Neural-network predictions (not calculations).

When Mn5 O14 Si4 (space group P-1) is calculated with ML-r2SCAN+U, the hole DOS effective mass is 9.3 m₀.
When the francium neptunium fluoride FrNpF6 (space group R-3) is calculated with ML-DFT (r2SCAN), the hole DOS effective mass is 27.7 m₀.